Surrogate-model predictions

With ML-r²SCAN+rVV10, we obtain for Cmcm Nb2B3(010) on R-3m MgAl2Se4(0001) (remark: this method failed a lab check: work of separation) a work of separation of 1.1 J/m².

With ML-r²SCAN+rVV10, we obtain for Ba3GeO (010)/AlGaN2 (100) [wurtzite (11-20)] a work of separation of 1.3 J/m².

Calculations on ScPt (110)/RuSi (110) with ML-r²SCAN+rVV10 (remark: this method failed a lab check: work of separation) yield a work of separation of 3.7 J/m².

With ML-r²SCAN+rVV10, we obtain for WC (10-10)/TaSb2 (10-1) a work of separation of 1.8 J/m².

With ML-r²SCAN+rVV10, we obtain for Mo(110) on Al-ended V2AlC(0001) (211 MAX structure) (remark: this method has passed no lab check, and failed one on pairs that react) a work of separation of 4.5 J/m².

With ML-r²SCAN+rVV10, we obtain for V5Si3 (110)/RuTe2 (100) (remark: this method failed a lab check: work of separation) a work of separation of 2.4 J/m².

With ML-r²SCAN+rVV10, we obtain for Pbcn W2C(101) on I-42d AgGaTe2(101) (remark: this method failed a lab check: work of separation) a work of separation of 2.4 J/m².

Calculations on YGe3 (010)/Pt2Si (112) with ML-r²SCAN+rVV10 yield a work of separation of 3 J/m².

With ML-r²SCAN+rVV10, we obtain for I-42m Cu2HgGeS4(110) on F-43m GaP(110) a work of separation of 0.9 J/m².

Calculations on PtCoO2 (0001)/Mo2N (101) with ML-r²SCAN+rVV10 yield a work of separation of 6.4 J/m².

With ML-r²SCAN+rVV10, we obtain for Ibam SiS2(010) on P4/nmm CaHI(001) a work of separation of 0.2 J/m².

Calculations on Ir2Si (010)/K (100) with ML-r²SCAN+rVV10 yield a work of separation of 1.5 J/m².

Calculations on the O-terminated delafossite-structured PtCoO2 (01−11)–Sn (100) interface with ML-r²SCAN+rVV10 (remark: this method has passed no lab check, and failed one on pairs that react) yield a work of separation of 1.9 J/m².

Calculations on CsBr (110)/CdSiAs2 (101) with ML-r²SCAN+rVV10 yield a work of separation of 0.4 J/m².

Calculations on ZrB12 (100)/LaGa2 (0001) with ML-r²SCAN+rVV10 yield a work of separation of 3 J/m².

With ML-r²SCAN+rVV10, we obtain for Nb4AlC3 (0001)/AlB2-type YSi2 (11-20) a work of separation of 3.2 J/m².